Estimated by a model fitted to DFT

Q: What does estimated r2SCAN+rVV10 give for Fd-3m MgCu2(100) on F-43m HoAuSn(110) (remark: this method failed a lab check: work of separation)?
A: The work of separation (WoS) is 2.3 J m⁻².

Task: estimate the estimated r2SCAN+rVV10 result for PtCoO2(0001) [R-3m] deposited on NbN(10-11) [P-6m2].
Answer: work of separation (WoS) 5.6 J m⁻²

Q: What does estimated r2SCAN+rVV10 give for I-42d ZnSiAs2(110) on Pnma GdScO3(100)?
A: The work of separation (WoS) is 1.5 J m⁻².

Q: What does estimated r2SCAN+rVV10 give for Pd13Te3(100) [Fd-3m] deposited on BaSnO3(100) [Pm-3m] (remark: this method failed a lab check: work of separation)?
A: The work of separation (WoS) is 1.6 J m⁻².

Task: estimate the estimated r2SCAN+rVV10 result for a film of CuPd(110) on C54-type TiSi2(010) (remark: this method has passed no lab check, and failed one on pairs that react).
Answer: interfacial cleavage energy 3.6 J m⁻²

Q: What does estimated r2SCAN+rVV10 give for P42/nmc Zn3P2(001) on P4/nmm PbClF(001)?
A: The work of separation (WoS) is 0.5 J m⁻².

Q: What does estimated r2SCAN+rVV10 give for TaSb2(001) [C2/m] deposited on TeO3(10-11) [R-3c] (remark: this method failed a lab check: work of separation)?
A: The work of separation (WoS) is 5.6 J m⁻².

Q: What does estimated r2SCAN+rVV10 give for Fm-3m Rh2P(111) on Pm-3m LuPd(100)?
A: The work of separation (WoS) is 3.9 J m⁻².